Output of a DFT surrogate for possibly hypothetical materials (not simulated directly)

According to ML-r2SCAN with hybrid band edges, an a-Si₀.₉Ca₀.₁O₁.₉ gate dielectric on WS₂ monolayer (remark: a learned potential made the glass; this method failed a lab check) has an electron injection barrier of 2.58 eV. At the ML-RPBE level, the (001) surface of Hf₂Rh₃Pd₃ (space group No. 47) shows an E_ads(C) from RPBE of 1.76 eV. At the ML-DFT (r2SCAN) level, the Zr_Te–Te_Zr double antisite in Zr(TeO₃)₂ (space group No. 4) (charge: 0) shows a close anti-site pair energy of 2.36 eV. At the ML-r2SCAN+U+rVV10 level, Mn₅SnCl₁₂ (space group No. 12) shows a modulus of elasticity in shear of 10.9 GPa. At the ML-r2SCAN+rVV10 level, carlinite (Tl₂S) shows a heat of formation of -0.39 eV atom⁻¹. According to ML-DFT (r2SCAN), a-SiO₂/a-HfO₂ (oxide layer: 50% Be + 50% P) (remark: a learned potential made the glass; this method failed a lab check; the HfO2 is largely crystalline) has a shift in threshold voltage of -0.133 V. According to ML-r2SCAN+rVV10, TaAs(001) [I4₁md] covered by YPd₃(100) [Pm3̄m] (remark: this method failed a lab check) has an interfacial work of separation of 4.57 J/m². According to ML-hybrid DFT (HSE06), TaW₁₇MoS₃₅ (space group No. 8) has an estimated VBM–CBM gap of 0.79 eV. At the ML-r2SCAN+rVV10 level, Pb₇SiTe₈ (space group No. 225) shows a heat of formation of -0.34 eV atom⁻¹. At the ML-hybrid DFT (HSE06) level, Na vacancy in Na3Mg2TaO6 (space group P2) (remark: further charges may be stable) shows a trap level Et − Ev (0/-) of 0.70 eV. According to ML-DFT (r2SCAN), a-Al₂O₃ with a crystalline TaWN₂ overlayer (remark: a learned potential made the glass; this method failed a lab check) has an effective metal work function of 4.83 eV. According to ML-DFT (r2SCAN), Ca₄Sm₁₂Tl₄FeIr₃ (space group No. 12) (remark: 4f levels left out) has an estimated VBM–CBM gap of 0.00 eV. According to ML-DFT (r2SCAN), a dilute Mn impurity in Fe (space group No. 217) has a solution enthalpy referenced to the pure solute element of 0.24 eV. At the ML-r2SCAN+rVV10 with HSE06 band edges level, Fm-3m BaSe(100) on Pnma GdScO3(110) (remark: 4f levels left out) shows a valence band step from the substrate to the film of 1.65 eV. According to ML-r2SCAN with HSE06 band edges, a bromine dopant on a selenium site in Mn₂CdSnSe₂S₂ (space group No. 5) (growth conditions giving the lowest defect formation energy) (remark: further charges may be stable) has a ΔHf (EF = E_VBM + Eg/2) of 0.60 eV. At the ML-DFT (r2SCAN) level, the (111̄) surface of Ca₂Ga₃Sn (space group No. 8) shows a surface energy σ of 0.67 J/m². According to ML-r2SCAN, quasi-harmonic to first order, BiMgO₂F (space group No. 11) has a r2SCAN-calculated average linear thermal expansivity at T = 300 K of 10.7 10⁻⁶/K. At the ML-r2SCAN+rVV10 level, CuGaTe₂(110) [I4̄2d] covered by ZnAl₂Te₄(100) [I4̄] (remark: this method failed a lab check) shows an interfacial work of separation of 0.22 J/m². At the ML-r2SCAN+rVV10 with HSE06 band edges level, Cr(110) on GeO2(0001) (quartz structure) shows an n-SBH of 0.93 eV. According to ML-DFT (r2SCAN), YO₄ (space group No. 127) has an average linear thermal expansion coefficient at 300 K of 19.4 10⁻⁶/K. At the ML-r2SCAN+rVV10 level, amorphous Si44Al28Cu14P14 oxide (remark: a learned potential made the glass) shows a formation energy of -2.78 eV atom⁻¹. At the ML-r2SCAN+rVV10 level, an In(101) coating on BaSO₄(001) (baryte type) (remark: this method failed a lab check) shows an interfacial work of separation of 0.31 J/m². At the ML-DFT (r2SCAN) level, the (100) surface of ZnMoO₄ (space group No. 13) (from the bulk band edges) shows an ionisation energy of 7.31 eV. At the ML-DFT (r2SCAN) level, BeGaTlTe₄ (space group No. 82) shows a heat of formation of -0.34 eV atom⁻¹.